# A fitted model's guesses for known or invented materials (not first-principles results)

We ran ML-r²SCAN on Al/Pd site exchange in Al16Pd7Pt (space group Ibam) (charge: 0) and found that its formation energy of a pair of neighbouring anti-site defects is 1.24 eV.
When a (11-22) slab of gallium phosphide (space group P-6m2) is calculated with ML-r²SCAN+rVV10, the E_surf is 1.14 J/m^2.
When KTb(SO4)2 (space group P2_1/m) is calculated with ML-r²SCAN, the static dielectric constant ε0 is 6.9.
We ran ML-r²SCAN on an YSb/ZnSe(001) Schottky junction and found that its interface energy is -0.57 J/m^2.
We ran ML-r²SCAN on amorphous SiO2/HfO2 with a mixed-oxide dipole layer (50% Pa, 50% Ta) (remark: a learned potential made the glass; this method failed a lab check; the HfO2 is largely crystalline) and found that its shift in threshold voltage is -0.208 V.
When a (30-31) slab of YPt3Au2 (space group P6/mmm) is calculated with ML-r²SCAN, the vacuum work function is 4.67 eV.
We ran ML-r²SCAN+rVV10 on Al3Sc(111) on PtCoO2(01−12) (delafossite structure) (remark: this method failed a lab check) and found that its work of interfacial separation per unit area is 3.10 J/m^2.
We ran ML-HSE06 on Ca2GdTaO6 (space group P21/c) and found that its estimated bandgap is 5.51 eV.
When vacancy-mediated vanadium self-diffusion in V6Ge5 (space group Ibam) (path: the easiest) is calculated with ML-r²SCAN on a learned potential's paths, the activation energy for migration is 2.21 eV.
When the Cc Cu2SiS3(010)/R-3m CdCl2(0001) heterojunction is calculated with ML-r²SCAN+rVV10 with HSE06 band edges, the VBO (film − the substrate) is 2.84 eV.
We ran ML-r²SCAN+rVV10 on amorphous 33.3B2O3-45.3SiO2-21.3CaO (mol%) (remark: a learned potential made the glass) and found that its formation energy relative to the pure elements is -2.83 eV atom⁻¹.
We ran ML-r²SCAN on Ba/Si site exchange in barium monosilicide (space group Cmcm) (charge: 0) and found that its formation energy of a pair of neighbouring anti-site defects is 4.48 eV.
We ran ML-r²SCAN on VInAg2MoF7 (space group Cmmm) and found that its intraband plasma frequency is 1.56 eV.
When Cu/Na site exchange in Na3CuTc3Os (space group R3m) (charge: 0) is calculated with ML-r²SCAN, the formation energy of a pair of neighbouring anti-site defects is 0.73 eV.
When amorphous Hf77Y23 is calculated with ML-r²SCAN (remark: a learned potential made the glass; the modulus is about 15% above a fully relaxed glass's), the modulus of elasticity in tension is 68 GPa.
We ran ML-r²SCAN on CsClF4 (space group Immm) and found that its bulk modulus K is 17.1 GPa.
We ran ML-HSE06 on YbPd2B2 (space group P6_3/mmc) and found that its estimated bandgap is 0.00 eV.
We ran ML-r²SCAN on amorphous SiO2/HfO2 with a mixed-oxide dipole layer (75% B, 25% Mo) (remark: a learned potential made the glass; this method failed a lab check; the HfO2 is largely crystalline) and found that its shift in threshold voltage is -0.197 V.
We ran ML-r²SCAN on La in dilute solid solution in bcc chromium and found that its solution enthalpy referenced to the pure solute element is 4.81 eV.
When R-3m Ba2PCl(0001) on top of Ccce AuSn4(010) is calculated with ML-r²SCAN+rVV10 (remark: this method failed a lab check), the interface separation energy is 0.42 J/m^2.
When I4/mcm Mo5Si3(101) on F-43m BN(110) is calculated with ML-r²SCAN+rVV10 (remark: this method failed a lab check), the interface separation energy is 2.01 J/m^2.
When K6MgBr6Cl2 (space group Fm-3m) is calculated with ML-r²SCAN and HSE06, the electronic dielectric constant is 2.40.
We ran ML-r²SCAN on amorphous SiO2/HfO2 with an oxide layer of 75% Li and 25% Zr (remark: a learned potential made the glass; this method failed a lab check; the HfO2 is largely crystalline) and found that its shift in threshold voltage is -0.739 V.
When a (10-10) slab of HfP2S6 (space group R3) is calculated with ML-r²SCAN+rVV10, the ionization potential (IP) is 6.49 eV.